ML-r2SCAN with HSE06 band edges predicts that the AlGaAs$_{2}$(110)/Ni$_{5}$Ga$_{3}$ interface (remark: this method failed a lab check) has a φ$_{Bn}$ of 0.83 eV.